Machine-learning estimates for real and hypothetical materials (not simulated directly):

[ML-r²SCAN+rVV10] Al3CdGa2Te9 [P4/mnc]: average acoustic velocity = 1.79 km s⁻¹
[ML-DFT (r2SCAN)] AgSn2(PO4)3 [R-3]: ionic part of the relative permittivity = 5.6
[ML-DFT (r2SCAN)] Nb2CuP [P21/m]: visible light transmittance of a 10 nm film = 21.4 %
[ML-DFT (r2SCAN)] La3CuO6 [P-1]: ν = 0.321
[ML-hybrid DFT (HSE06)] Ga3AlSb4 [I-42m], O_{Sb} defect (remark: further charges may be stable): (0/−) thermodynamic transition level below the conduction band edge = 0.64 eV
[ML-DFT (r2SCAN)] Co3Ag12Ge2Ir2Pt [Pm]: ν = 0.364
[ML-DFT (r2SCAN)] CaLa2O2(OH)4 [P-1]: ZPE = 126 meV/atom
[ML-r²SCAN+rVV10] SrSbSe2F [P4/nmm]: in-plane (ab) hole effective mass = 0.090 m0
[ML-DFT (r2SCAN)] SrLi2BS4 [I-42m]: N(EF) = 0.417 per eV per atom
[ML-DFT (r2SCAN)] Ba8Ag2Zn [C2/m]: reflectance at the local minimum of the reflection spectrum = 41.1 %
[ML-r²SCAN with spin–orbit coupling] Rb3Li2Ge2P3 [Pmmn]: spin-splitting coefficient α for conduction electrons = 0.0000 eV Å
[ML-r²SCAN+rVV10 shifted to the HSE06 gap] Rb2DyCeSe4 [P2/m]: absorption coefficient at 589 nm from direct transitions = 0.0 per μm
[ML-r²SCAN+rVV10] half-Heusler yttrium platinum antimonide (110)/orthorhombic Sr2Sn(001) interface: shortest nearest-neighbour distance across the interface = 2.81 angstrom
[ML-DFT (r2SCAN)] Ta3W2Ru [P4/mmm]: product of resistivity and electron mean free path along the most favourable axis = 10.5 ×10⁻¹⁶ Ω m²
[ML-DFT (r2SCAN)] BaLaON [Pmc21], v_{La}^{×} defect, La-rich limit: change in total magnetic moment = 1.11 μ_B
[ML-DFT (r2SCAN)] K2Sn(NH2)6 [R-3]: electron Fröhlich parameter αe = 2.44
[ML-DFT (r2SCAN)] Zr5Al2ZnAg3Bi9 [I4/mcm]: ε″ (interband, 0.75 eV) = 39.8
[ML-DFT (r2SCAN)] Cr3FeAs4 [Pm]: product of resistivity and electron mean free path along the most favourable axis = 24.0 ×10⁻¹⁶ Ω m²
[ML-r²SCAN with HSE06 band edges] cadmium silicon diarsenide [I-42d], As_{Si} defect (remark: further charges may be stable): (+/0) thermodynamic transition level below the conduction band edge = 0.39 eV
[ML-DFT (r2SCAN)] YSc5Ir6 [Cmmm]: formation energy with SOC = -1.04 eV atom⁻¹
[ML-DFT (r2SCAN)] ScNi2Pt [I4/mmm]: average interband ε₂ between 800 and 2500 nm = 29.9
[ML-DFT (r2SCAN)] SrCo2Mg2C3 [Amm2]: magnitude of the spin polarisation of the Fermi-level density of states = 0.4 %
[ML-DFT (r2SCAN)] RuNiGa2 [Cm]: 633 nm reflectance = 52.5 %
[ML-DFT (r2SCAN)] Pd4IrGa5 [P4/mmm]: bulk modulus = 175 GPa